Machine-learning estimates, not calculations

estimated r2SCAN run on HfO2 in P21/c, W migration by the interstitial mechanism, monoclinic, charge 0 finished: migration barrier = 2.77 eV
estimated r2SCAN run on dicopper oxide in Pn-3m, #224, Fe hopping between interstitial positions, cuprite, charge state +1 finished: migration barrier = 0.23 eV
estimated r2SCAN run on titanium(III) nitride, N-vacancy-assisted migration of N-site Ta finished: migration barrier = 4.28 eV
surrogate r2SCAN run on scandium(III) oxide in Ia-3, #206, Sc-vacancy-assisted migration of Sc-site Cd, bixbyite, charge state -4 finished: migration barrier = 2.37 eV
ML-estimated r2SCAN run on aluminium oxide in C2/m, #12, Re hopping between interstitial positions, θ-phase, charge state +2 finished: migration barrier = 1.21 eV
ML-predicted r2SCAN run on tin(II) oxide in P4/nmm, #129, Mn hopping between interstitial positions, tetragonal, charge state +2 finished: migration barrier = 0.65 eV
estimated r2SCAN run on carborundum in P6_3mc, #186, Si-vacancy-assisted migration of Si-site Mg, 4H, charge state +2 finished: migration barrier = 4.54 eV
ML-predicted HSE06 run on AlN in P63mc, Pd migration by the interstitial mechanism, wurtzite, charge +2 finished: migration barrier = 1.58 eV
ML-r2SCAN run on yttrium(III) fluoride in Pnma, #62, Ge hopping between interstitial positions, orthorhombic, charge state +4 finished: migration barrier = 1.92 eV
estimated r2SCAN run on ordered In0.5Ga0.5As in P-4m2, #115, He hopping between interstitial positions, ordered zinc-blende, charge state +2 finished: migration barrier = 0.66 eV
estimated r2SCAN run on lanthanum(III) oxide in P-3m1, #164, Nb hopping between interstitial positions, hexagonal, charge state +4 finished: migration barrier = 1.77 eV
estimated r2SCAN run on Si in Fd-3m, Sn migration by the vacancy mechanism, diamond-cubic, on Si's site, paired with a vacancy of Si, charge +2 finished: migration barrier = 1.69 eV
ML-r2SCAN run on lanthanum aluminum oxide in R-3c, #167, Fe hopping between interstitial positions, rhombohedral, charge state 0 finished: migration barrier = 1.19 eV
surrogate r2SCAN run on indium gallium zinc oxide in P2/m, #10, S hopping between interstitial positions, ordered crystalline, charge state -2 finished: migration barrier = 1.16 eV
ML-predicted r2SCAN run on zinc monoselenide, Se-vacancy-assisted migration of Se-site S, charge state -2 finished: migration barrier = 2.49 eV
estimated HSE06 run on cadmium(II) telluride, Zr hopping between interstitial positions, charge state +3 finished: migration barrier = 1.31 eV
ML-HSE06 run on indium sesquioxide in Ia-3, #206, Cl hopping between interstitial positions, bixbyite, charge state +3 finished: migration barrier = 1.67 eV
ML-estimated HSE06 run on zirconium oxide in P4_2/nmc, #137, N hopping between interstitial positions, tetragonal, charge state -1 finished: migration barrier = 1.31 eV
ML-r2SCAN run on BAs in F-43m, Mo migration by the interstitial mechanism, zinc-blende, charge 0 finished: migration barrier = 2.71 eV
estimated r2SCAN run on zinc telluride, Pd hopping between interstitial positions, charge state +2 finished: migration barrier = 0.5 eV
surrogate r2SCAN run on Ga2O3 in C2/m, Re migration by the vacancy mechanism, β-phase, on Ga's site, paired with a vacancy of Ga, charge -4 finished: migration barrier = 2.34 eV
estimated HSE06 run on InP in F-43m, Ru migration by the interstitial mechanism, zinc-blende, charge +2 finished: migration barrier = 1.39 eV
ML-HSE06 run on carbon in Fd-3m, #227, Cr hopping between interstitial positions, diamond-cubic, charge state +1 finished: migration barrier = 1.88 eV
surrogate r2SCAN run on gallium monoarsenide, C hopping between interstitial positions, charge state +2 finished: migration barrier = 0.98 eV
ML-predicted HSE06 run on yttrium(III) oxide in Ia-3, #206, O-vacancy-assisted migration of O-site Cl, bixbyite, charge state +3 finished: migration barrier = 1.74 eV
ML-predicted r2SCAN run on titanium(IV) carbide in Fm-3m, #225, Ti-vacancy-assisted migration of Ti-site Mg, rock-salt finished: migration barrier = 4.48 eV
ML-estimated r2SCAN run on germanium, Ge-vacancy-assisted migration of Ge-site Sb, charge state 0 finished: migration barrier = 0.9 eV
estimated HSE06 run on GaSb in F-43m, S migration by the interstitial mechanism, zinc-blende, charge 0 finished: migration barrier = 0.95 eV
ML-predicted HSE06 run on disilicon dinitride oxide in Cmc2_1, #36, Ag hopping between interstitial positions, orthorhombic, charge state +2 finished: migration barrier = 0.68 eV
ML-predicted r2SCAN run on trisilicon tetranitride in P6_3/m, #176, N-vacancy-assisted migration of N-site As, β-phase, charge state -1 finished: migration barrier = 4.82 eV
ML-estimated HSE06 run on tin(IV) oxide in P4_2/mnm, #136, H hopping between interstitial positions, rutile, charge state -1 finished: migration barrier = 0.72 eV
surrogate r2SCAN run on boron nitride in P6_3/mmc, #194, La hopping between interstitial positions, hexagonal, charge state +3 finished: migration barrier = 0.87 eV